Estimates for ideal, clean interfaces

LaCd(100) grown on MgTe(11-20); ML-estimated r2SCAN+rVV10 (remark: this method failed a lab check: work of separation); separation work 1.3 J/m^2
PtSn₂(111) grown on CaGa₂As₂(10-14); ML-estimated r2SCAN+rVV10 (remark: this method failed a lab check: work of separation); separation work 0.9 J/m^2
NiAl(110) on top of KCl(001) (rock salt structure); ML-estimated r2SCAN+rVV10 (remark: this method failed a lab check: a work of adhesion's change between two substrates); ideal work of separation (W_sep) 0.3 J/m^2
Ti₃Al(0001) grown on OsP₂(010); ML-estimated r2SCAN+rVV10 (remark: this method failed a lab check: work of separation); separation work 4.8 J/m^2
NbGa₃(101) grown on Cu(100); ML-estimated r2SCAN+rVV10; separation work 3 J/m^2
Ca(111) on top of Ru-ended RuSi(111) (caesium chloride structure); ML-estimated r2SCAN+rVV10 (remark: this method has passed no lab check, and failed one on pairs that react); ideal work of separation (W_sep) 2.7 J/m^2
Sr(001) on Ga2O3(100) (β-gallia structure); ML-estimated r2SCAN+rVV10 (remark: this method failed a lab check: a work of adhesion's change between two substrates); ideal work of separation (W_sep) 1.1 J/m^2
TiAl(101) grown on cubic ZnS(110); ML-estimated r2SCAN+rVV10 (remark: this method failed a lab check: work of separation); separation work 1.6 J/m^2